Na₆Th₃MoW₄N₁₆ [No. 4] by ML-r²SCAN (remark: without LO-TO splitting) → highest zone-center phonon 999 cm-1
RbPaSeS2 [P4/mmm] by ML-DD-r²SCANH with spin-orbit coupling → predicted band gap 1.90 eV
cubic ZrRh₃ (110) deposited on orthorhombic GeSe (001) by ML-r²SCAN+rVV10 with HSE06 band edges (remark: this method failed a lab check) → electron barrier 0.85 eV
Ni₂SiAs [No. 61] by ML-r²SCAN → bulk modulus 157 GPa